Estimates for ideal, clean interfaces

Q: What does surrogate r2SCAN+rVV10 give for Pbam Y4C5(100) on Pm-3m LaCd(110)?
A: The work of separation is 1.4 J/m^2.

Task: estimate the surrogate r2SCAN+rVV10 result for P21/c MoO2(100) on I4/mcm Ta2Ni(211).
Answer: work of separation 3.3 J/m^2

Task: estimate the surrogate r2SCAN+rVV10 result for a TiB2(0001)/ZrGeTe4(010) stack (remark: this method failed a lab check: work of separation).
Answer: work of separation 2.9 J/m^2

Q: What does surrogate r2SCAN+rVV10 give for a Ni3S2(21-31)/NbB2(0001) stack?
A: The work of separation is 3.3 J/m^2.